Read every value below as a machine-learned estimate of what the stated method would give, not as a calculation or measurement. Some random noise has been added.

ML-estimated r2SCAN puts the dopant segregation energy (best interface site relative to the semiconductor interior, negative if the interface is preferred) for an interface between ZrW2 and Si(111) containing the Nb interstitial (remark: an idealized interface) at -2.86 eV.
What does ML-estimated r2SCAN give for the interfacial dopant segregation energy of an extra Zr atom between lattice sites at the interface between ZrVSi and Si(110) (remark: an idealized interface)? -2.1 eV.
For an extra Li atom between lattice sites at the interface that Si(111) forms with Zr (remark: an idealized interface), the interface segregation energy (lowest-energy interface site minus semiconductor bulk site) at the ML-estimated r2SCAN level of theory is -0.28 eV.
For a single Ni interstitial at the interface that Si(111) forms with Nb3Ge (remark: an idealized interface), we find the ML-estimated r2SCAN interfacial segregation energy to be -1.75 eV.
For a system consisting of one Bi atom in place of a host Si atom at the Pt7Cu (relaxed from COD 9017665)/Si(110) interface (remark: an idealized interface), the ML-estimated r2SCAN dopant segregation energy (positive if the dopant prefers the semiconductor interior to every interface site) is -0.8 eV.
We consider one Ge atom in place of a host Si atom at the interface of TiB2 on Si(111) (remark: an idealized interface), for which the ML-estimated r2SCAN interface segregation energy is 0.0 eV.
In the case of substitutional Sb at the junction of Ni3B and Si(110) (remark: an idealized interface), the best-site segregation energy (interface minus semiconductor interior) from ML-estimated r2SCAN is -0.9 eV.
The value we adopt for the ML-estimated r2SCAN solute segregation energy (energy with the dopant at its preferred interface site less that with it in the semiconductor) of Al on a host lattice site at the boundary between Si(001) and a film of Co (remark: an idealized interface) is about -1.46 eV.
According to ML-estimated r2SCAN, the segregation energy for the Yb (fcc)/Si(001) interface with Ag at an interstitial site (remark: an idealized interface) equals -3.6 eV.
Evaluating the dopant segregation energy (best interface site relative to the semiconductor interior, negative if the interface is preferred) for B on a host lattice site at the junction of ErSi and Ge(110) (remark: an idealized interface) with ML-estimated r2SCAN gives -0.43 eV.
The ML-estimated r2SCAN number for the dopant segregation energy (positive if the dopant prefers the semiconductor interior to every interface site) of an extra Co atom between lattice sites at the buried interface of Pd (fcc)-covered Si(001) (remark: an idealized interface) is about -1.23 eV.
With exchange and correlation described by ML-estimated r2SCAN, the bulk-to-interface segregation energy for a single Zn atom replacing Si placed at the VGe2-on-Si(111) interface (remark: an idealized interface) is -1.96 eV.
For the interface segregation energy (referenced to the dopant inside the semiconductor, negative if the best interface site attracts it) of the ScAs/Ge(111) interface with the Li interstitial (remark: an idealized interface), ML-estimated r2SCAN yields -0.1 eV.
Evaluating the segregation energy per atom (most stable interface position minus a position inside the semiconductor) for the amorphous Al0.5Ca0.5O0.91N0.23/Si3Ge(001) interface with substitutional As on the Si site (remark: an idealized interface; a learned potential made the glass) with ML-estimated r2SCAN gives -0.32 eV.
For a substitutional B atom at the SiGe(001) face beneath a layer of V3Ge (remark: an idealized interface), we find the ML-estimated r2SCAN segregation energy (energy change on moving the dopant from inside the semiconductor to its most stable interface site) to be -0.9 eV.
ML-estimated r2SCAN predicts the bulk-to-interface transfer energy (dopant energy at the best interface site minus that in the semiconductor) for the Mo_i defect in the interfacial region of Lu/Si(110) (remark: an idealized interface) to be -1.86 eV.
